Machine-learning estimates (not calculations)

Compound  Symmetry  System  Functional  Remark  Result
tetragonal HfTaN  P4/nmm  (001) surface  ML-r²SCAN+rVV10  -  specific surface energy 2.13 J/m²
amorphous La62Nb29Ti9 oxide  -  -  ML-DFT-r2SCAN  a learned potential made the glass  static dielectric constant ε0 23.9
Sr0.85Ti0.15Ox glass  -  -  ML-r²SCAN+rVV10  a learned potential made the glass  mass density (ρ) 4.35 g/cc
rhombohedral W16Ta15SbO88  R3m  -  ML-DFT-HSE06  -  predicted band gap Eg 4.28 eV
tetragonal SnRuNbO6  P42nm  -  ML-DFT-r2SCAN  -  predicted band gap Eg 0.45 eV
crystalline YZrN2/a-SiO2 interface  -  -  ML-DFT-r2SCAN  a learned potential made the glass  unrelaxed interfacial separation energy per unit area 1.64 J/m²
R-3m KErTe2(10-14) on Ibam Ba2ZnAs2(110)  -  -  ML-r²SCAN+rVV10  this method failed a lab check  ideal work of separation 0.54 J/m²
trigonal LiRh3Pd  P3m1  (0001) surface  ML-DFT-r2SCAN  -  specific surface energy 1.31 J/m²
rhombohedral TiPd24Pt7Au32  R3  -  ML-DFT-r2SCAN  -  shear modulus μ 35.1 GPa
orthorhombic SrAg3In3  Pmmn  -  ML-DFT-r2SCAN  -  formation enthalpy -0.27 eV/atom
melt-quenched amorphous lutetium aluminum silicon oxide (Al/(Lu+Al+Si) = 0.28, Si/(Lu+Al+Si) = 0.25)  -  -  ML-r²SCAN with HSE06's shift  a learned potential made the glass; this method failed a lab check  predicted Tauc optical gap 5.82 eV
crystalline Mo3NbN4/a-Al2O3 interface  -  -  ML-DFT-r2SCAN  a learned potential made the glass; this method failed a lab check  effective workfunction Φ_eff 3.59 eV
orthorhombic Al4AsP3  Pmn21  -  ML-DFT-r2SCAN  -  predicted band gap Eg 2.07 eV
PtSi (101)/AlAs (110) junction  -  -  ML-r²SCAN+rVV10  this method failed a lab check  ideal work of separation 1.51 J/m²
β-Al0.25In0.25Ga1.5O3/β-In0.25Ga1.75O3 on β-Al0.75Ga1.25O3(010)  -  -  an ML model of a dielectric-dependent hybrid + spin-orbit coupling  this method failed a lab check  electron barrier from β-Al0.25In0.25Ga1.5O3 into β-In0.25Ga1.75O3 -0.24 eV
Pt3Nb/a-Al2O3 interface  -  -  ML-DFT-r2SCAN  a learned potential made the glass; this method failed a lab check  effective workfunction Φ_eff 4.89 eV